# Approximate values from a learned model

According to ML-r2SCAN, La7NdMg3Se12O4 [P-1] has a static dielectric constant of 22.
At the ML-r2SCAN+U level, BiInO3 [P-1] (T/K = 300) shows a phonon thermal conductivity of the isotopically pure crystal of 2.6 W m⁻¹ K⁻¹.